Formula  Symmetry  Case  Theory  Defect formation energy [eV]
Zr3Co4Si  Pmmm  neutral zirconium vacancy (VZr), Zr-rich limit  ML-r2SCAN  2.45